Estimated by a model fitted to DFT

* hafnon (HfSiO4), Fe in place of one Hf atom beside Ba substituting for Si: ML-estimated HSE06 energy gain upon Ba_Si(+1) + Fe_Hf(+1) → Ba_Si–Fe_Hf(+2) 1.17 eV
* diamond cubic Si (Fd-3m), beryllium atom occupying a silicon site paired with tellurium in place of one silicon atom: ML-HSE06 binding energy at E_F = the conduction band's bottom 1.55 eV
* zinc-blende InP, B on In's site next to N on P's site: surrogate HSE06 complex binding energy with E_F at the conduction band's bottom -0.3 eV
* HfZrO4 (Pc), 1NN complex of an extra Mn atom between lattice sites with In on the Hf sublattice, an ordered alloy: estimated HSE06 (remark: shallow levels aren't counted) thermodynamic charge transition level (-1/-2) from the valence band 4.67 eV
* monoclinic HfO2, nearest-neighbor pair of Si on the O site and Cu at a Hf site: estimated HSE06 binding energy (positive if they attract) (Cu_Hf(-2) + Si_O(0) → Cu_Hf–Si_O(-2)) 2.7 eV
* NiSi2 (Fm-3m), H_i, fluorite-type: estimated r2SCAN long-range migration barrier 0.45 eV
* corundum (Al2O3), nearest-neighbor pair of an oxygen atom at an interstitial site and an iron interstitial: ML-predicted HSE06 binding energy (positive if they attract) (Fe_i(+1) + O_i(-2) → Fe_i–O_i(-1)) 1.55 eV
* hexagonal GaN, vacant gallium site beside the gallium vacancy: estimated HSE06 energy lowering upon pairing, v_Ga(-2) + v_Ga(-1) → v_Ga–v_Ga(-3) 0.09 eV
* zinc-blende GaAs (F-43m), molybdenum atom occupying a gallium site beside carbon at an arsenic site: surrogate HSE06 (remark: shallow levels aren't counted) +1/0 ionization level above the VBM 0.46 eV
* rutile GeO2, nearest-neighbour configuration of Ni substituting for Ge and one F atom in an interstitial position: ML-HSE06 (remark: shallow levels aren't counted) 0/-1 thermodynamic level (from VBM) 1.13 eV
* YF3, diffusing Sb interstitials, q = +1, orthorhombic: ML-predicted r2SCAN migration enthalpy 0.91 eV
* 4H-SiC, Zn occupying one C site directly beside Te occupying one C site: surrogate HSE06 charge-conserving binding energy for Te_C(+2) + Zn_C(0) → Te_C–Zn_C(+2) 0.75 eV
* wurtzite AlN, Hf_Al-Sn_Al complex: ML-HSE06 binding energy (positive if they attract) (Hf_Al(+1) + Sn_Al(+1) → Hf_Al–Sn_Al(+2)) -0.56 eV
* β-Si3N4, Sn in place of one Si atom next to a V_N vacancy: ML-predicted HSE06 neutral complex dissociation energy 1.97 eV
* 2H-MoS2 (P63/mmc), nearest-neighbor pair of Ge at a Mo site and Ba in place of one Mo atom: ML-HSE06 binding energy when E_F lies at mid-gap 0.66 eV
* bixbyite In2O3, Ca_In-N_O pair: ML-estimated HSE06 (remark: shallow levels aren't counted) energy of the +1/-1 transition below the conduction band bottom 0.36 eV
* hexagonal La2O3 (P-3m1), interstitial Cu beside Ti at a La site: estimated HSE06 binding energy of the complex formed via Ti_La(-1) + Cu_i(+1) → Ti_La–Cu_i(0) 0.9 eV
* wurtzite ZnO, Sn on Zn's site next to interstitial Fe: ML-estimated HSE06 binding energy (positive if they attract) (Sn_Zn(+2) + Fe_i(+1) → Sn_Zn–Fe_i(+3)) -1.08 eV
* monoclinic Ga2O3, complex of substitutional Al on the Ga sublattice and P in place of one O atom: ML-HSE06 fixed-charge binding energy for Al_Ga(0) + P_O(-1) → Al_Ga–P_O(-1) -0.27 eV
* orthorhombic Si2N2O, Ta on Si's site next to interstitial F: ML-estimated HSE06 (remark: shallow levels aren't counted) position of the 0/-2 level above the VBM 5.02 eV
* ZnS (F-43m), interstitial Ga diffusion, zinc-blende, charge +3: surrogate r2SCAN rate-limiting migration barrier 1.25 eV
* cubic BAs (F-43m), single O atom replacing As directly beside the C_As substitutional defect: surrogate HSE06 (remark: shallow levels aren't counted) -1/-2 level relative to the VBM 1.77 eV
* ZrO2 (P21/c), Al hopping via vacancies, monoclinic, on Zr's site, paired with a vacancy of Zr, charge -5: ML-estimated r2SCAN migration energy 2.25 eV
* InGaZnO4 (P2/m), As_Ga-Li_In pair, an ordered alloy: ML-predicted HSE06 (remark: shallow levels aren't counted) position of the +2/+1 level above the VBM 0.18 eV